According to ML-r²SCAN+rVV10, PrTeP4 (P2/m) has a formation energy of -0.57 eV per atom. At the ML-r²SCAN+rVV10 level, I-4 ZnGa2Se4(100) on Fdd2 Au2O3(010), fit 2 (remark: this method failed a lab check) shows a work of separation of 1.59 J/m². According to ML-r²SCAN+rVV10 with HSE06 band edges, tetragonal InGaP2(112) [zincblende (110)]/cubic Bi4Si3O12(110) has a valence offset (film less substrate) of 2.14 eV. According to ML-DFT-r2SCAN, the (1 1 1) surface plane of NiPd7 (Fm-3m) has an adsorption energy of H by r2SCAN of -0.66 eV. According to ML-DFT-r2SCAN, the amorphous SiO2/HfO2 interface modified by an oxide layer of 50 at.% Be and 50 at.% Lu on a cation basis (remark: a learned potential made the glass; this method failed a lab check; the HfO2 is largely crystalline) has a threshold shift of -0.130 V. At the ML-HSE06+SOC level, the Al0.8125Ga0.1875Sb/Zn0.125Cd0.1875Mg0.6875Se heterojunction on GaAs(001) (remark: this method failed a lab check) shows an electron barrier from the first layer into the second of -0.01 eV. At the ML-r²SCAN with hybrid band edges level, amorphous HoPO4 on Ge (remark: a learned potential made the glass; this method failed a lab check; 4f levels left out) shows an electron barrier of 4.03 eV. At the ML-DFT-r2SCAN level, the (1 0 1) surface plane of lanthanum(III) oxide (La2O3) (P-42_1c) shows an ionization energy of 4.92 eV. According to ML-r²SCAN+U, Hg2Ni2OCl6 (P21) (at 300 K) has an isotopically pure lattice thermal conductivity of 0.71 W/(m K). According to ML-r²SCAN with HSE06 band edges, Te on Se's site in Zn2Cd15Te10Se7 (I-4m2) (in the growth that favours it most) (remark: further charges may be stable) has a formation energy with Fermi level in mid gap of -0.07 eV. At the ML-r²SCAN+rVV10 level, Cd(0001) on BaSO4(001) (remark: this method failed a lab check) shows a work of separation of 0.33 J/m². According to ML-HSE06+SOC, the GaAs/Al0.0625Ga0.9375P heterojunction on AlAs0.125P0.875(001) (remark: this method failed a lab check) has a hole barrier from the first layer into the second of 0.66 eV.